Output of a DFT surrogate for possibly hypothetical materials:

Calculations on the (010) surface plane of MoTeO6 (P-1) with ML-r2SCAN yield a direction-averaged surface stress (tensile positive) of -0.29 N/m.
With ML-r2SCAN, we obtain for the (012) surface of Ni4GeSi3 (P21/m) a direction-averaged surface stress (tensile positive) of 1.18 N/m.
Calculations on the (100) surface plane of GaPd (P4/mmm) with ML-r2SCAN yield a direction-averaged surface stress (tensile positive) of 1.36 N/m.
Calculations on the (001) surface plane of BeGdTlF6 (P21/m) with ML-r2SCAN yield a direction-averaged surface stress (tensile positive) of 0.40 N/m.
Calculations on the (013) surface plane of PtPdSr (Imma) with ML-r2SCAN yield a direction-averaged surface stress (tensile positive) of 1.84 N/m.
With ML-r2SCAN, we obtain for the (100) surface plane of W2ReSc2N6O2 (P4/mmm) a direction-averaged surface stress (tensile positive) of 0.78 N/m.
With ML-r2SCAN, we obtain for the (01-12) surface plane of Zn2Y2Se (R-3m) a direction-averaged surface stress (tensile positive) of 0.65 N/m.
Calculations on the (100) surface plane of Pt3Ni5 (Cmmm) with ML-r2SCAN yield a direction-averaged surface stress (tensile positive) of 2.01 N/m.